| compound | symmetry | theory | result |
|---|---|---|---|
| monoclinic NiPt2S6 | C2/m | ML-r2SCAN+rVV10 | Debye temperature of the mean phonon frequency 495 K |
| K2Sr3Cl8 | R-3m | ML-r2SCAN + spin-orbit coupling | valence spin splitting coefficient α 0.0000 eV Å |